# Surrogate-model predictions

compound; space group; case; method; remark; result
Na2CaSe2; No. 36; -; ML-r2SCAN; -; electronic permittivity 4.07
Hf; P63/mmc; dilute In solute; ML-r2SCAN; -; heat of solution from its element -0.57 eV
P63/mmc WSe2 (0001) covered by Cmcm Al2TiO5 (010); -; -; ML-r²SCAN+rVV10; this method failed a lab check; work of separation 0.29 J/m²
ZnGa2SiO6; No. 2; (2-30) surface; ML-r2SCAN; -; ionization potential 7.39 eV
interface between AuMg and a-Al2O3; -; -; ML-r2SCAN; a learned potential made the glass; unrelaxed work of separation 1.65 J/m²
MnCrCuF10; No. 7; -; ML-HSE06; -; electronic permittivity 2.85
Ti5MoSn2; No. 132; -; ML-r2SCAN; -; shear modulus 51 GPa
Tl (0001)/YOF (0001) interface; -; -; ML-r²SCAN+rVV10; this method failed a lab check; work of separation 0.32 J/m²
TeSO6; P21/c; Mg on Te's site, in the growth that favours it most; ML-r²SCAN with HSE06 band edges; further charges may be stable; formation energy with Fermi level in mid gap 3.50 eV
TeSO4; No. 9; Sb substituting for Te; an ML model of the study of a defect (r²SCAN, against HSE06's band edges, with one trapped carrier's self-interaction removed); further charges may be stable; defect's formation energy in mid-gap, under the growth that favours it 0.23 eV
W5Ir2B14; Cmcm; -; ML-r2SCAN; -; estimated band gap 0.00 eV
SrAl2F8; No. 12; -; ML-r2SCAN; -; hole mass 6.6 m_e
junction between AlAs and In0.875Ga0.125P, strained to GaP0.25Sb0.75 (110); -; -; ML-HSE06 with spin–orbit coupling; this method failed a lab check; hole barrier from the first layer into the second 0.02 eV
Ce2Sc6Bi3Te7; No. 12; (11-3) surface; ML-r²SCAN+rVV10; -; work function 3.72 eV
AgGa5O8; No. 216; Ga-on-O antisite; ML-HSE06; further charges may be stable; transition level above valence band (+1/0) 1.58 eV
Y4Pd3Cu; Pmm2; -; ML-r2SCAN; -; resistivity at 300 K 23.8 μΩ cm